Compound	Theory	Shortest nearest-neighbour distance across the interface [Å]
rhombohedral KNdS$_2$(10$\bar{1}$4) covered by rock-salt NdSb(100)	ML-r2SCAN+rVV10	2.94